Estimated by a model fitted to DFT

[ML-r2SCAN+rVV10] body-centered tetragonal In (101) on trigonal CaIr2P2 (0001) (remark: this method failed a lab check: work of separation): W_sep = 1.66 J m-2
[ML-r2SCAN+rVV10] tetragonal MgF2 (101) on rhombohedral LaAlO3 (0001): W_sep = 1.41 J m-2
[ML-r2SCAN+rVV10] cubic ZrB12 (110) on AlB2-type YSi2 (11-20): W_sep = 2.47 J m-2
[ML-r2SCAN+rVV10] rhombohedral CuAlO2 (01-12) on rhombohedral RbErS2 (0001): W_sep = 0.26 J m-2
[ML-r2SCAN+rVV10] hexagonal Sc5Ge3 (0001) on M'-GdTaO4 (010) (remark: this method failed a lab check: work of separation): W_sep = 1.78 J m-2
[ML-r2SCAN+rVV10] Fm-3m ScAs(100) on Fm-3m ThSe(100): W_sep = 0.82 J m-2
[ML-r2SCAN+rVV10] anti-ThCr2Si2-type Gd2BiO2 (001) on trigonal Er2O2Se (01-11) (remark: this method failed a lab check: work of separation): W_sep = 1.69 J m-2
[ML-r2SCAN+rVV10] fcc Co (111) on hexagonal MoS2 (0001) (remark: this method failed a lab check: work of separation): W_sep = 1.27 J m-2
[ML-r2SCAN+rVV10] R-3m RbTmS2(0001) on F-43m InP(111)A: W_sep = 0.31 J m-2
[ML-r2SCAN+rVV10] P4/mmm CoPt(001) on Pnma BiCuS2(001) (remark: this method failed a lab check: work of separation): W_sep = 2.56 J m-2
[ML-r2SCAN+rVV10] face-centered cubic Ni (110) on tetragonal Hf2Ge (211): W_sep = 3.87 J m-2
[ML-r2SCAN+rVV10] NbC (110) with an Ag (001) overlayer (remark: this method has passed no lab check, and failed one on pairs that react): W_sep = 2.37 J m-2